* amorphous In$_{20}$Ge$_{36}$Se$_{20}$S$_{24}$ (at.%): ML-r2SCAN+rVV10 (remark: a learned potential made the glass) E$_{form}$ -0.25 eV per atom
* orthorhombic Ti$_{3}$VAl$_{2}$ [Cmmm]: ML-DFT (PBEsol) ρ(300 K) 102 micro-ohm cm
* CuSe$_{2}$Cl homobilayer: ML-r2SCAN+rVV10 (remark: this method failed a lab check) work of separation W$_{sep}$ 0.284 J/m^2
* cubic Sc$_{11}$Pt$_{4}$ [Fm$\bar{3}$m]: ML-DFT (r2SCAN) rigidity modulus 33.7 GPa
* amorphous Al$_{45}$Te$_{55}$ (at.%): ML-r2SCAN+rVV10 (remark: a learned potential made the glass) E$_{form}$ -0.37 eV per atom
* orthorhombic CePtO$_{3}$ [Pnma]: ML-r2SCAN+U CBM effective mass 21.3 m0
* trigonal CaLa$_{16}$Fe$_{5}$Ni$_{5}$Bi [P3m1]: ML-DFT (r2SCAN) plasma frequency 1.47 eV
* P63/mmc Lu(10-10) on F-43m ScPdSb(100): ML-r2SCAN+rVV10 with HSE06 band edges (remark: this method failed a lab check) φ$_{Bn}$ 0.39 eV
* trigonal ScSn$_{2}$Bi$_{3}$ [P3m1]: ML-r2SCAN+rVV10 plasma frequency 1.82 eV
* orthorhombic Li$_{2}$AgCuBr$_{4}$ [Pmn2$_{1}$], (110) face: ML-r2SCAN+rVV10 ionization potential 5.53 eV
* CaMnNbN3 [P21]: ML-DFT (r2SCAN) rigidity modulus 41.9 GPa
* rhombohedral GeBi$_{2}$Te$_{4}$ [R$\bar{3}$m], Te vacancy migration, ion charge: -2, path: the easiest: ML-r2SCAN+rVV10 on a learned potential's paths migration barrier 1.21 eV